Estimated by a model fitted to DFT

According to ML-DFT (r2SCAN), Co_i migration in SiC (silicon carbide) in P6_3mc, hexagonal (4H, singly positive) has a migration barrier of 2.18 eV. According to ML-estimated DFT (r2SCAN), Ta migration by the vacancy mechanism in In2O3 in Ia-3 (bixbyite, on In's site, paired with a vacancy of In, charge -1) has a migration barrier of 3.19 eV.